Approximate values: calculated results with some random noise added.

The entry for interstitial P diffusion in bixbyite Y₂O₃ (q=+5) (remark: r2SCAN's barrier changed by -0.50 eV from the smaller supercell to the larger, so it may not be converged in the cell's size) records the approximate HSE06 3D migration barrier as about 2.79 eV.
We report the approximate HSE06 metastable (+1/0) CTL below the CBM for Al(Zn)–Al(Zn) in ZnTe as 1.11 eV.
Our approximate HSE06 estimate of the (+2/+1) CTL below the CBM for Sc on Zr's site next to Ti on Zr's site in monoclinic ZrO2 (P21/c) (remark: the host may rearrange around Sc_Zr–Ti_Zr(+1); the host may rearrange around Sc_Zr–Ti_Zr(+2)) is about 5.3 eV.
For P6/mmm LaZn₅(0001)/Fm3̄m ZrO₂(111) (remark: this method failed a lab check: a barrier's change between two metals on one substrate), the approximate r2SCAN+rVV10 with HSE06 band edges electron injection barrier is about 0.73 eV.
Q: What is the approximate r²SCAN E_seg per defect for a (202̄3) GB in Ru with interstitial O at site 1, S substituting for Ru at the expanded site and the Ru atom at the compressed site removed? A: about -2.7 eV.
For sample 4 of the a-Ti₀.₃₃(Si,Ge)0.67/Si₀.₅Ge₀.₅ contact stack with Sn in place of Ge in the film (site 4, coordination shell of 2 Ti, 3 Ge and 1 Si), we find the approximate HSE06+SOC electron barrier height shift to be about -0.1 eV.
Approximate PBE0 predicts the (-1/-2) CTL above the VBM for Hᵢ–Hf(Al) in α-Al₂O₃ to be about 8.3 eV.
Approximate r2SCAN+rVV10 with HSE06 band edges puts the valence-band offset (film minus the substrate) for the Pnma SrZnO₂(001)/Fm3̄m K₂PdCl₆(111) heterointerface at about 0.43 eV.
The predicted upper limit of the migration energy within the (0 1 0) plane for diffusion of the Sc(Hf)-V(Hf) complex in polar orthorhombic HfO₂ (q=-5) (remark: The guest and the vacancy have formal charges of one sign, so they may repel, and be kept together only by the definition; The r2SCAN search in 96 sites also met a path whose top is at only about 2.2 eV), using approximate r²SCAN, is 2.7 eV.
Based on approximate HSE06, the binding energy E_b (energy released on pairing) for Sc(Mg)⁺¹ + V(Mg)⁻² -> (Sc(Mg)-V(Mg))⁻¹ for Sc on Mg's site next to a vacancy of Mg in MgO (Fm-3m) is estimated at about 1.25 eV.
Next is Si(Zr)–Ga(Zr) in monoclinic ZrO₂ (P2₁/c, #14), where approximate HSE06 puts the binding energy E_b (energy released on pairing) for neutral defects at about 1.1 eV.
Within approximate r2SCAN with hybrid band edges, the hole barrier height for a-Si₀.₆Al₀.₄O₁.₈/InAs (remark: a learned potential made the glass; this method failed its lab check) comes to 3.21 eV.
Approximate HSE06 predicts the interfacial segregation energy relative to bulk Si₀.₇₅Ge₀.₂₅ for interstitial O at the Si₀.₇₅Ge₀.₂₅/Si(110) interface (1.19×10¹⁴/cm²) (remark: the alloy is an ordered stand-in) to be 0.0 eV.
We consider tin in rhodium at 400 K, for which the approximate r²SCAN GB segregation energy at the energetically preferred site is -0.29 eV.
